FeZnIr₄ in Pmmm, no. 47 / ML-r²SCAN / lowest plasma frequency: 3.08 eV
GaRu₂Te₄ in P4/nmm, no. 129 / ML-r2SCAN+rVV10 / cohesive energy with spin-orbit coupling: 3.73 eV/atom
In₂AlCl₉ in P1, no. 1 / ML-r²SCAN / largest longitudinal g: 155 mV m/N
LiY₂Sc₂Te in Pm, no. 6 / ML-r²SCAN / formation energy with spin-orbit coupling: -0.43 eV/atom
UOF4 in I4/m / ML-r2SCAN+rVV10 shifted to the HSE06 gap / onset of direct absorption at 1 per μm: 5.02 eV
LaPd₂Si in P6₂22, no. 180 / ML-r²SCAN / unscreened plasma energy of free electrons: 2.31 eV
Y2GeCoO6 in R-3 / ML-r2SCAN+U shifted to the HSE06 gap / efficiency of an ideal solar cell 0.5 μm thick by direct absorption: 0.1 %
CoNi₃Ge₈ in Pc, no. 7 / ML-r²SCAN / absorption of a small sphere in water (400 to 700 nm): 9.0 μm²/μm³